Estimates, from a fitted model

Columns: ML-estimated Debye characteristic temperature [K]; ML-estimated atomic volume [Å³]; ML-estimated enthalpy of formation from the elements [eV/at.]
Nb4Pd3Sb16 is 260, 23.0, -0.31
LaNi2P0.6Ge1.4 is 330, 16.69, -0.80
KTaCuSe3 is 181, 23.8, -0.93
Ir0.9Sb0.8064In0.0336Se is 296, 19.68, -0.54
ScCo2In is 399, 14.97, -0.34
LuV0.3P0.7O4 is 436, 11.90, -3.23
Sr2Cd2CuAs2O2 (I4/mmm) is 239, 19.07, -1.36
BaNiAsO4F is 368, 13.50, -2.27
CuRh2Se3.82Te0.18 is 194, 19.27, -0.44
ZrSi0.9Ge0.1O4 is 701, 10.85, -3.46
CeSn0.19RuPb4.81 (#123) is 145, 26.7, -0.28
Na0.9K0.1Cu3Ru4O12 is 531, 10.14, -1.12
TaPdBi5 is 130, 26.6, -0.11
YbSnCo4 is 278, 14.46, -0.24
FeAl2Co5 is 467, 11.67, -0.32
FeGe0.96Sn0.04 is 402, 13.42, -0.11
Tb4.25CoMg0.75 is 194, 26.9, -0.16
YPd is 244, 21.6, -0.86
W0.9N0.1 is 336, 14.65, -0.04
LiSnAs is 256, 22.4, -0.39
Nb2B2Ni is 657, 11.24, -0.68
InVCo2 is 381, 13.48, -0.08
Ni4AgLu is 323, 13.99, -0.29
In0.2Sn0.8Se (Fm-3m) is 191, 26.9, -0.44
Nb0.91Hf0.09 is 246, 18.44, -0.04
Bi2Au is 140, 26.7, -0.02
PrIWO4 is 244, 18.08, -2.58
SrHg2S3 is 187, 24.8, -0.95
LaTi3Cu2O7 is 495, 11.60, -2.77
Sr2CuTe0.62W0.38O6 is 398, 12.48, -2.29
YRh2B2C is 388, 12.22, -0.61
Tc3As7 is 434, 16.76, -0.30